Values estimated by a neural network

We ran ML-r2SCAN+rVV10 on TiAl (101) on top of zircon-structured ZrSiO4 (100) (remark: this method failed a lab check) and found that its work of separation W_sep is 1.26 J/m².

We ran ML-r2SCAN+rVV10 with HSE06 band edges on a Cmcm LaRh (111)/Fm-3m ZrO2 (111) stack, lattice match 3 (remark: this method failed a lab check) and found that its electron injection barrier is 0.93 eV.

When the Nb2K5S4Br9 (112) surface (Immm) is calculated with ML-r2SCAN+rVV10, the γ_surf is 0.23 J/m².

We ran ML-r2SCAN with hybrid band edges on amorphous Al0.6Zr0.4O1.03N0.44 on GaN (remark: a learned potential made the glass; this method failed a lab check) and found that its conduction band offset (CBO, Al0.6Zr0.4O1.03N0.44 relative to GaN) is 1.33 eV.

When the ZrH/AlGaSb2 (001) contact is calculated with ML-r2SCAN with HSE06 band edges (remark: this method failed a lab check), the electron injection barrier is 0.41 eV.

We ran ML-r²SCAN on a neutral vacancy on the oxygen sublattice (VO) in SnSi23O48 (C2/m) (at the O-rich extreme) and found that its defect formation energy is 3.89 eV.

When Al3OsMo2 (P63/mmc) is calculated with ML-r²SCAN, the shear elastic modulus is 108 GPa.

We ran ML-r²SCAN on Ir3Sn5In24Zr5Y2 (Cm) and found that its estimated VBM–CBM gap is 0.00 eV.

We ran ML-r2SCAN+U+rVV10 on the Ni13Zn3O16 (102) surface (P4/mmm) (from the bulk band edges) and found that its VBM depth below vacuum is 5.04 eV.

When As and Rh on each other's sites in Rh7Er4As6 (Im-3m) (charge: 0) is calculated with ML-r²SCAN, the formation energy of a close antisite pair is 2.47 eV.

When Pb2SeBr2 (P41212) is calculated with ML-HSE, the estimated VBM–CBM gap is 2.43 eV.

We ran ML-r2SCAN+rVV10 on a-Si0.91P0.05B0.04O2.005 (remark: a learned potential made the glass) and found that its formation energy per atom is -2.92 eV atom⁻¹.